Ag2ZnGaSe4 [I-4]; ML-r2SCAN+rVV10; incompressibility K: 61 GPa